# Surrogate-model predictions for materials that may not exist (not calculations)

We ran ML-HSE on Y2FeZrO6 (space group P1) and found that its electronic permittivity is 4.1.